These calculated values have been blurred a little, so none is exact.

The approximate HSE valence-band edge of AlN above that of GaN for the AlN/GaN(0001) interface is -0.3 eV.
If you need the valence-band edge of Si0.5Ge0.5 above that of Si for the Si0.5Ge0.5/Si(110) heterointerface (remark: the alloy is an ordered stand-in), approximate HSE gives about 0.41 eV.
The table lists the approximate HSE valence-band edge of In0.5Al0.5As above that of InP for the In0.5Al0.5As/InP(001) interface as 0.19 eV.
In the case of the interface of Ge on Si(110), the valence-band edge of Ge above that of Si from approximate r²SCAN is 0.8 eV.
The value we adopt for the approximate r²SCAN valence-band edge of GaAs above that of Ge of the GaAs/Ge(110) heterointerface is about -0.6 eV.
For a system consisting of the interface between Ge and the Si(110) substrate, the approximate HSE valence-band edge of Ge above that of Si is about 1.10 eV.
We report the approximate r²SCAN valence-band edge of Si0.5Ge0.5 above that of Si for the Si0.5Ge0.5/Si(111) heterointerface (remark: the alloy is an ordered stand-in) as 0.43 eV.
Note that the approximate HSE valence-band edge of In0.5Al0.5As above that of InP for the In0.5Al0.5As/InP(001) interface is 0.4 eV.
Going by approximate r²SCAN, the valence-band edge of In0.5Al0.5P above that of In0.5Ga0.5P for the In0.5Al0.5P/In0.5Ga0.5P(001) interface should be about 0.0 eV.
According to approximate r²SCAN, the valence-band edge of Ge above that of Si0.25Ge0.75 for the interface of Ge on Si0.25Ge0.75(001) (remark: the alloy is an ordered stand-in) equals 0.28 eV.
With approximate r²SCAN, the valence-band edge of GaAs above that of Ge for the interface of GaAs on Ge(001) is -0.76 eV.
If approximate HSE is used for the interface between Ge and the Si(111) substrate, the resulting valence-band edge of Ge above that of Si is about 1.02 eV.
Here the valence-band edge of Ge above that of Si for the interface between Ge and the Si(001) substrate is given by approximate r²SCAN as 0.71 eV.
With the approximate r²SCAN functional, the valence-band edge of Si above that of Si0.75Ge0.25 for the interface of Si on Si0.75Ge0.25(001) (remark: the alloy is an ordered stand-in) works out to about -0.2 eV.
The value we adopt for the approximate HSE valence-band edge of In0.25Ga0.75As above that of GaAs of the In0.25Ga0.75As/GaAs(001) interface is about 0.1 eV.
Entry for the In0.5Al0.5P/In0.5Ga0.5P(001) interface: approximate r²SCAN valence-band edge of In0.5Al0.5P above that of In0.5Ga0.5P = about -0.3 eV.
The approximate HSE data give the valence-band edge of Al0.5Ga0.5As above that of GaAs for the Al0.5Ga0.5As/GaAs(001) interface as about -0.1 eV.
